Estimates, from a fitted model

Columns: ML-estimated bulk modulus K [GPa]; ML-estimated room-temperature thermal conductivity [W m⁻¹ K⁻¹]; ML-estimated volume per atom [Å³]; ML-estimated formation enthalpy [eV/atom]
Tb<sub>2</sub>Se<sub>3</sub>: 75, 1.36, 24.7, -2.11
Ag<sub>3</sub>P: 81, 26.3, 17.45, 0.03
VTlSe<sub>2</sub>O<sub>8</sub>: 30.9, 1.18, 14.96, -1.28
YNb<sub>2</sub>: 105, 13.3, 21.8, 0.00
Nb<sub>2</sub>TlC: 169, 24.2, 15.85, -0.37
BaP4 (P21/c): 26.2, 1.80, 25.2, -0.67
Cu<sub>2</sub>Os<sub>2</sub>O<sub>7</sub>: 182, 6.2, 10.66, -0.98
Cu0.92Ni4Sn5.5Sb6.5: 88, 20.3, 21.6, -0.21